formula & symmetry & system & theory & remark & result \\
\hline
CoAlSb$_{2}$O$_{6}$ & R3, no. 146 & - & ML-r²SCAN+U & - & hole effective mass m$_{p}$* 3.04 m0 \\
Ba$_{2}$Ca$_{14}$Sc$_{7}$NbN$_{4}$ & I4$_{1}$/amd, no. 141 & - & ML-DFT (r2SCAN) & - & ρ(300 K) 78 μΩ·cm \\
Li$_{2}$AgSb(110) on Ba$_{2}$Bi$_{2}$O$_{5}$(100) & - & - & ML-r²SCAN+rVV10 & this method failed a lab check & work of separation W$_{sep}$ 0.85 J m⁻² \\
ScGeMoO$_{6}$ & P4$_{2}$nm, no. 102 & - & ML-hybrid DFT (HSE06) & - & ε$_{inf}$ 5.19 \\
Tl$_{4}$Cd$_{4}$Br$_{3}$F$_{9}$ & C2/m, no. 12 & - & ML-r²SCAN+rVV10 & - & electron effective mass 0.57 m0 \\
Ta$_{4}$Co$_{5}$As$_{5}$ & I$\bar{4}$, no. 82 & arsenic-site oxygen & ML-DD-RSH-CAM & further charges may be stable & (+/0) charge transition level above the VBM 0.66 eV \\
monolayer phosphorene on ZrSiS & - & - & ML-r²SCAN+rVV10 with HSE06 band edges & this method failed a lab check & φ$_{Bn}$ 0.85 eV \\
GeAl$_{5}$ & I4/mcm, no. 140 & - & ML-DFT (r2SCAN) & - & estimated bandgap 0.00 eV \\
Y$_{4}$Mg$_{3}$MnAlP$_{8}$Ir$_{3}$ & P2/m, no. 10 & - & ML-DFT (r2SCAN) & - & estimated bandgap 0.00 eV \\
Na$_{3}$P(0001) on SrBi$_{2}$O$_{4}$(100), coincidence cell 2 & - & - & ML-r²SCAN+rVV10 & this method failed a lab check & work of separation W$_{sep}$ 0.40 J m⁻² \\
YPd$_{3}$ contact on BeTe(001) & - & - & ML-DFT (r2SCAN) & - & γ$_{int}$ 0.15 J m⁻² \\
La$_{3}$AlGe$_{3}$ & Imm2, no. 44 & (110) face & ML-DFT (r2SCAN) & - & surface formation energy 0.84 J m⁻² \\